Estimated by a model fitted to DFT

Calculations on the tetragonal YSi2(103)/InSbS3(001) interface with estimated r2SCAN+rVV10 (remark: this method failed a lab check: work of separation) yield a work of separation of 0.7 J/m^2. Calculations on the Tm(10-10)/HfSe3(001) interface with estimated r2SCAN+rVV10 (remark: this method failed a lab check: work of separation) yield a work of separation of 2.84 J/m^2. With estimated r2SCAN+rVV10, we obtain for the cubic CdSe(100)/KLaO2(0001) interface a work of separation of 0.38 J/m^2. Calculations on the Ni5Ge3(100)/RbDyO2(0001) interface with estimated r2SCAN+rVV10 (remark: this method failed a lab check: work of separation) yield a work of separation of 0.63 J/m^2.